Surrogate-model predictions

Within ML-predicted r2SCAN, Hf_Cd bound to a nearest-neighbour Cd vacancy in the -1 charge state in zinc-blende CdTe is found to have a migration barrier of 1.35 eV. Within estimated HSE06, Y_B bound to a nearest-neighbour B vacancy with charge -3 in BAs (zinc-blende) is found to have a migration barrier of 4.08 eV. The interstitial Zr atom [+2] in La2O3 (hexagonal) was studied in ML-r2SCAN, where its hopping barrier for long-range diffusion equals 1.73 eV. Within ML-estimated HSE06, Cr atom at an interstitial site in the +2 charge state in MgO (rock-salt) is found to have a migration barrier of 0.71 eV. Be_i in the +2 charge state in garnet Y3Al5O12 was studied in surrogate r2SCAN, where its hopping barrier for long-range diffusion equals 0.89 eV. Zr_Si bound to a nearest-neighbour Si vacancy, q = -2 in SiC in P63mc (4H) was studied in ML-estimated r2SCAN, where its long-range migration barrier equals 3.59 eV. Within estimated r2SCAN, Be_int, q = +2 in zinc-blende GaSb is found to have a long-range migration barrier of 0.4 eV. I migration by the interstitial mechanism in ZnTe in F-43m (zinc-blende, charge +1) was studied in ML-estimated r2SCAN, where its migration barrier equals 0.8 eV.